Approximate values from a learned model for real and hypothetical materials (not first-principles results):

We ran ML-r2SCAN+rVV10 with HSE06 band edges on Co2MnSi(110) [Fm-3m] on Ba2ZnAs2(010) [Ibam] (remark: this method failed a lab check) and found that its electron barrier is 0.24 eV.

We ran ML-r2SCAN+rVV10 with HSE06 band edges on Cr3C(001) [Pnma] on GeO2(01-11) [P3121], coincidence cell 2 (remark: this method failed a lab check) and found that its electron barrier is 0.58 eV.